Estimates only: a machine-learned model predicted what each named method would give, and no value below is a calculation or measurement. Some random noise has been added.

For a system consisting of the Ni(001)/rock salt-type MgO(001) boundary decorated with 0.62 ML of C (remark: this method failed a lab check: a work of adhesion's change between two substrates), the ML-estimated r2SCAN+rVV10 work of separation (relaxed, with the impurity staying on whichever surface gives the lower energy) is 0.7 J/m².
Based on ML-estimated r2SCAN+rVV10, the work of separation (relaxed separated slabs minus the joined interface, per unit area, with the impurity on its preferred side) for an interface holding F impurities at 5.4e14 cm⁻² between Sb(0001) and monazite-type LaPO4(010) (remark: this method failed a lab check: a work of adhesion's change between two substrates) is estimated at about 0.6 J/m².
Going by ML-estimated r2SCAN, the interface segregation energy (referenced to the dopant inside the semiconductor, negative if the best interface site attracts it) for one P atom in place of a host Si atom at the Si(110) face beneath a layer of Be (hcp) (remark: an idealized interface) should be -1.35 eV.
Within ML-estimated r2SCAN, the relaxed work of adhesion for Mo-ended A15-type Mo3Si(001) coated with Sb(0001), with 1.2e15 Cl atoms per square centimetre at the boundary (remark: not checked against measurements) comes to about 0.38 J/m2.
If you need the binding energy (neutral pair relative to its separate neutral parts, positive if bound) for Al2O3 (C2/m) containing a vacancy on the Al sublattice and the Co_Al substitutional defect as nearest neighbours, ML-estimated HSE06 gives 1.12 eV.
